Properties predicted by machine learning for materials that may not exist (not simulated directly):

We ran ML-r2SCAN on cobalt-tungsten-tantalum-boron metallic glass (63 at.% Co, 11 at.% W, 5 at.% Ta and 21 at.% B) (remark: a learned potential made the glass) and found that its mass density (ρ) is 10.86 g/cm^3.